{"formula": "triclinic Ta2As4O11", "sg": "P-1", "case": "vacancy on the As sublattice (V_As)", "xc": "ML-r²SCAN with HSE06 band edges", "remark": "further charges may be stable", "(0/-1) level relative to the valence band maximum [eV]": 1.4}
{"formula": "monoclinic ordered CdGeAs0.5P1.5", "sg": "C2", "case": "vacancy on the P sublattice (V_P)", "xc": "ML-hybrid DFT (HSE06)", "remark": "further charges may be stable", "(0/-1) level relative to the valence band maximum [eV]": 0.6}
{"formula": "pyrostilpnite (Ag3SbS3)", "case": "vacancy on the Sb sublattice (V_Sb)", "xc": "ML-r²SCAN+rVV10 with HSE06 band edges", "remark": "further charges may be stable", "(0/-1) level relative to the valence band maximum [eV]": 0.7}
{"formula": "orthorhombic Pb3ZrTi2O9", "sg": "Pmm2", "case": "Au substitutional on Zr (Au_Zr)", "xc": "ML-hybrid DFT (HSE06)", "remark": "further charges may be stable", "(0/-1) level relative to the valence band maximum [eV]": 0.7}
{"formula": "orthorhombic Cu2ZnGeS4", "sg": "Pmn21", "case": "Mg substitutional on Zn (Mg_Zn)", "xc": "ML-DD-RSH-CAM", "remark": "further charges may be stable", "(0/-1) level relative to the valence band maximum [eV]": 2.4}
{"formula": "triclinic SrY2Si2O7Cl2", "sg": "P-1", "case": "vacancy on the Cl sublattice (V_Cl)", "xc": "ML-r²SCAN with HSE06 band edges", "remark": "further charges may be stable", "(0/-1) level relative to the valence band maximum [eV]": 5.7}
{"formula": "YPSe3O", "sg": "P-1", "case": "F on O's site", "xc": "ML-hybrid DFT (HSE06)", "remark": "further charges may be stable", "(0/-1) level relative to the valence band maximum [eV]": 1.2}
{"formula": "orthorhombic ZnMoSO6", "sg": "P21212", "case": "Mo antisite on the S site (Mo_S)", "xc": "ML-DD-RSH-CAM", "remark": "further charges may be stable", "(0/-1) level relative to the valence band maximum [eV]": 4.5}
{"formula": "PbSn6GeS8", "sg": "R3", "case": "Tl on Pb's site", "xc": "ML-hybrid DFT (HSE06)", "remark": "further charges may be stable", "(0/-1) level relative to the valence band maximum [eV]": 0.1}
{"formula": "rhombohedral VCdPO6", "sg": "R3m", "case": "vacancy on the vanadium sublattice (v_V)", "xc": "ML-r²SCAN with HSE06 band edges", "remark": "further charges may be stable", "(0/-1) level relative to the valence band maximum [eV]": 1.7}
{"formula": "hexagonal YCuSe2", "sg": "P63/mmc", "case": "F substitutional on Se (F_Se)", "xc": "ML-hybrid DFT (HSE06)", "remark": "further charges may be stable", "(0/-1) level relative to the valence band maximum [eV]": 1.8}
{"formula": "RbScS2", "sg": "R-3m", "case": "Rb vacancy", "xc": "ML-r²SCAN+rVV10 with HSE06 band edges", "remark": "further charges may be stable", "(0/-1) level relative to the valence band maximum [eV]": 0.2}
{"formula": "monoclinic CaGa2O4", "case": "Nb substitutional on Ga (Nb_Ga)", "xc": "ML-r²SCAN with HSE06 band edges", "remark": "further charges may be stable", "(0/-1) level relative to the valence band maximum [eV]": 4.9}
{"formula": "cubic K2Sn2Se3", "sg": "P213", "case": "Bi substitutional on Se (Bi_Se)", "xc": "ML-r²SCAN+rVV10 with HSE06 band edges", "remark": "further charges may be stable", "(0/-1) level relative to the valence band maximum [eV]": 0.8}
{"formula": "hexagonal ordered InGa0.5Al0.5O3", "sg": "P-6m2", "case": "N substitutional on O (N_O)", "xc": "ML-hybrid DFT (HSE06)", "remark": "further charges may be stable", "(0/-1) level relative to the valence band maximum [eV]": 2.0}
{"formula": "monoclinic V2Te2O9", "sg": "P21/c", "case": "Si substitutional on vanadium (Si_V)", "xc": "ML-r²SCAN with HSE06 band edges", "remark": "further charges may be stable", "(0/-1) level relative to the valence band maximum [eV]": 1.2}